Approximate values from a learned model for real and hypothetical materials (not simulated directly).

| crystal | theory | remark | threshold voltage shift [V] |
|---|---|---|---|
| a-SiO2/a-HfO2 interface with Lu–C oxide interlayer (cation ratio 75:25) | ML-DFT (r2SCAN) | a learned potential made the glass; this method failed a lab check; the HfO2 is largely crystalline | -0.28 |